Rough figures, taken from calculations and perturbed at random

monoclinic HfO2, complex of Mg replacing a Hf atom and substitutional Mg on the Hf sublattice
functional: approximate HSE06
energy released by the reaction Mg_Hf(-2) + Mg_Hf(0) → Mg_Hf–Mg_Hf(-2): 0.84 eV

wurtzite GaN, substitutional C on the Ga sublattice next to C at a Ga site
functional: approximate HSE06
binding energy of the neutral pair: 2.47 eV

wurtzite AlN, C_N-Ca_Al complex
functional: approximate HSE06
equilibrium binding energy at the conduction band's bottom: -0.94 eV

alpha-Al2O3 (R-3c), extra O atom between lattice sites and substitutional Hf on the Al site side by side
functional: approximate HSE06
binding energy (positive if they attract) (Hf_Al(+1) + O_i(0) → Hf_Al–O_i(+1)): 0.7 eV